TiSnO3 (space group P21/m), (100) surface, from the bulk band edges by ML-HSE06 => ionization potential 5.54 eV